These calculated values have been blurred a little, so none is exact

GeO2 (space group P3121), Cl migration by the vacancy mechanism, α-quartz, on O's site, paired with a vacancy of O, charge +3 | approximate hybrid DFT (HSE06) (remark: The guest and the vacancy have formal charges of one sign, so they may repel, and be kept together only by the definition) | energy barrier for migration along [0 0 1]: 2.7 eV
wurtzite GaN (space group No. 186), In_{Ga}–Mn_{Ga} | approximate hybrid DFT (HSE06) | (0/+) CTL above the VBM: 0.8 eV
C (space group Fd-3m), O on C's site next to a vacancy of C | approximate hybrid DFT (HSE06) | (-/0) CTL above the VBM: 3.1 eV
monoclinic ZrO2 (space group P21/c), N on O's site next to Sc on Zr's site | approximate hybrid DFT (HSE06) (remark: N_O–Sc_Zr(0) is lower with its parts further apart) | E_bind (isolated defects minus complex) for neutral defects: 1.81 eV